According to ML-r2SCAN, Au₆BiCo₃ (P2₁/m) has an estimated energy gap of 0.00 eV.